Learned estimates of DFT results for possibly hypothetical materials (not first-principles results):

crystal, space group, case, method, remark, (+/0) charge transition level above the VBM [eV]
NaTa(AsO4)2, "C2/m, no. 12", point defect C_As, ML-HSE, further charges may be stable, 0.98
Ba2PbS4, "P2_1/m, no. 11", point defect Nb_Pb, ML-r2SCAN+rVV10 with HSE06 band edges, further charges may be stable, 1.83
MgSnAsP, "I2_12_12_1, no. 24", point defect V_P, ML-HSE, further charges may be stable, 0.69
Ba2SrAs4, "Fdd2, no. 43", point defect Te_As, ML-r2SCAN+rVV10 with HSE06 band edges, further charges may be stable, 0.56
BaSe (barium selenide), "Fm-3m, no. 225", point defect Li_i, ML-HSE, further charges may be stable, 2.79
CsCdScO3, Cmcm, interstitial O, ML-HSE, further charges may be stable, 0.67
Zn3V2O8 (zinc orthovanadate), "R-3m, no. 166", point defect H_i, ML-HSE, further charges may be stable, 2.67
SrCaO2, "I4_1/amd, no. 141", point defect S_O, ML-HSE, further charges may be stable, 0.63
LiBaAs, "P4/nmm, no. 129", point defect Ge_As, ML-HSE, further charges may be stable, 0.11
Ca2Y3In3Te8, "R-3m, no. 166", point defect V_Ca, ML-DD-RSH-CAM, further charges may be stable, 0.01
Pb3GeO5, P21, As on Pb's site, ML-DD-RSH-CAM, further charges may be stable, 3.46
MgHgSe2, P3m1, substitutional Sc on the Hg site, ML-HSE, further charges may be stable, 1.20